Machine-learning estimates, not calculations

Q: What does ML-estimated r2SCAN+rVV10 give for Ta2GaC(0001) deposited on MgAu(110)?
A: The W_sep is 3.41 J/m2.